## BaCuS<sub>3</sub>Sc (Cmcm), Zn<sub>Sc</sub> defect
ML-r2SCAN with HSE06 band edges results
remark: further charges may be stable
acceptor ionization energy (0/1-): 0.12 eV